Estimates, from a fitted model

# ML-estimated hardness [HV]; ML-estimated heat of formation [eV/atom]; ML-estimated thermal conductivity [W/(m K)]
CNb0.8Ti0.2 | 2953 -0.80 43.9
Mn2.15Ir4.4Rh0.6B2 | 711 -0.35 11.6
ScRh3B0.9C0.1 | 997 -0.74 20.2
TbTl10BTe8 | 104 -0.39 0.385
Zn2Ag3SbSeS4 | 173 -0.45 0.303
P2Pt3 | 602 -0.49 30.6
Cd(NbO3)2 | 626 -2.58 2.70
HoCuO3 | 906 -2.33 4.78
Sn4As | 140 -0.07 20.2
Sc0.89Yb0.11BO3 | 845 -3.36 11.2
ErIr2Pt2 | 442 -0.65 20.4
Mn0.61Fe0.39 | 586 -0.04 12.5
cubic NdGa3Pb2O8 (Pn-3m) | 544 -2.16 1.82
LiBr0.94Cl0.06O3 | 234 -0.74 1.37
Zn0.44Cd0.56WO4 | 598 -2.04 2.49
Tb2Pt2O7 | 1303 -2.23 5.5
tetragonal Ru2Sn (I4/mcm) | 535 0.05 8.6
Hf3.39Ge0.61 | 584 -0.37 8.5
thulium orthoniobate (TmNbO4) | 563 -3.46 2.90
CaRu0.5Ir0.5O3 | 1100 -2.05 3.48
Ba3Er4Se9 | 234 -2.22 1.23
As2IrO7 | 853 -1.20 8.7
neodymium digermanate (Nd2Ge2O7) | 791 -2.90 2.21
Eu2Cu2PS5 | 288 -1.27 1.46
CaAg3 | 172 -0.21 92
Ta0.8GaW0.2 | 533 -0.26 15.1
NdVB4 | 2112 -0.68 12.1
I-43d La3Cu3Sb4 | 434 -0.90 2.20
F2.15Mn0.85 | 371 -2.82 2.88
Co1.76Cr0.24FeGe | 610 -0.21 27.3
Na4(ZrS5)3 | 187 -1.24 1.89
Cd2Ge2AsP3 | 652 -0.17 4.61